Within ML-HSE06 with spin–orbit coupling, the junction between AlxGa1−xAs (x = 0.9375) and ZnxCd1−xS (x = 0.3125), (001) orientation, at the in-plane lattice constant of In0.0625Al0.9375As (remark: this method failed a lab check) is found to have a conduction band offset of the second layer with respect to the first layer of -0.71 eV.